Machine-learning estimates, not calculations

{"compound": "P21/m Bi2In4S9(100) on Fm-3m LiCl(100)", "method": "surrogate r²SCAN+rVV10", "ideal work of separation [J/m2]": 0.21}
{"compound": "YPd3 (111) (Pm-3m)/Ca2SnO4 (010) (Pbam) junction", "method": "surrogate r²SCAN+rVV10", "remark": "this method failed a lab check: work of separation", "ideal work of separation [J/m2]": 2.12}
{"compound": "Yb (110) (Fm-3m)/Ir3Si (101) (I4/mcm) junction", "method": "surrogate r²SCAN+rVV10", "ideal work of separation [J/m2]": 2.92}
{"compound": "InP (100) (F-43m)/SrMg2Bi2 (0001) (P-3m1) junction", "method": "surrogate r²SCAN+rVV10", "ideal work of separation [J/m2]": 1.22}